Estimates from a network trained on simulations for materials that may not exist.

Task: estimate the ML-r2SCAN+rVV10 with HSE06 band edges result for the interface between Ce(001) and TiO<sub>2</sub>(001) (brookite type).
Answer: Schottky barrier to the conduction band 0.2 eV

Task: estimate the ML-r2SCAN+rVV10 with HSE06 band edges result for Pt(001) on KBr(001) (rock salt structure).
Answer: Schottky barrier to the conduction band 2.7 eV

Q: What does ML-r2SCAN+rVV10 with HSE06 band edges give for the interface between Pb(111) and TiO<sub>2</sub>(100) (rutile type)?
A: The Schottky barrier to the conduction band is 0.3 eV.

Q: What does ML-r2SCAN+rVV10 with HSE06 band edges give for the interface between Be(0001) and γ-LiAlO2-structured LiAlO<sub>2</sub>(100)?
A: The Schottky barrier to the conduction band is 3.3 eV.

Task: estimate the ML-r2SCAN+rVV10 with HSE06 band edges result for the interface between Zr(0001) and Ga<sub>2</sub>O<sub>3</sub>(01−12) (corundum type).
Answer: Schottky barrier to the conduction band 0.4 eV

Q: What does ML-r2SCAN+rVV10 with HSE06 band edges give for the interface between In(101) and cubic perovskite-structured KTaO<sub>3</sub>(110)?
A: The Schottky barrier to the conduction band is -0.6 eV.

Q: What does ML-r2SCAN+rVV10 with HSE06 band edges give for the interface between CuPd(110) and monoclinic tungsten trioxide-structured WO<sub>3</sub>(010)?
A: The Schottky barrier to the conduction band is 0.1 eV.

Q: What does ML-r2SCAN+rVV10 with HSE06 band edges give for Al3Sc(111) on YF3(111) (β-YF3 structure)?
A: The Schottky barrier to the conduction band is 3.4 eV.

Task: estimate the ML-r2SCAN+rVV10 with HSE06 band edges result for the interface between Au(001) and pseudobrookite-structured Ta<sub>3</sub>N<sub>5</sub>(110).
Answer: Schottky barrier to the conduction band 0.6 eV

Q: What does ML-r2SCAN+rVV10 with HSE06 band edges give for Be(0001) on PbF2(111) (fluorite structure)?
A: The Schottky barrier to the conduction band is 2.4 eV.

Q: What does ML-r2SCAN+rVV10 with HSE06 band edges give for the interface between Ni(111) and fluorite-structured PbF<sub>2</sub>(111)?
A: The Schottky barrier to the conduction band is 2.4 eV.

Q: What does ML-r2SCAN+rVV10 with HSE06 band edges give for the interface between Pt<sub>3</sub>Sn(111) and fluorite-structured BaF<sub>2</sub>(110)?
A: The Schottky barrier to the conduction band is 4.3 eV.

Q: What does ML-r2SCAN+rVV10 with HSE06 band edges give for the interface between CuAu(101) and lithium metasilicate-structured Li<sub>2</sub>SiO<sub>3</sub>(100)?
A: The Schottky barrier to the conduction band is 3.9 eV.

Q: What does ML-r2SCAN+rVV10 with HSE06 band edges give for the interface between Os(0001) and orthorhombic perovskite-structured NaTaO<sub>3</sub>(120)?
A: The Schottky barrier to the conduction band is 0.7 eV.

Q: What does ML-r2SCAN+rVV10 with HSE06 band edges give for the interface between Zn(0001) and B-type pentoxide-structured Ta<sub>2</sub>O<sub>5</sub>(110)?
A: The Schottky barrier to the conduction band is 1.6 eV.

Q: What does ML-r2SCAN+rVV10 with HSE06 band edges give for Sb(0001) on ZnF2(110) (rutile structure)?
A: The Schottky barrier to the conduction band is 0.8 eV.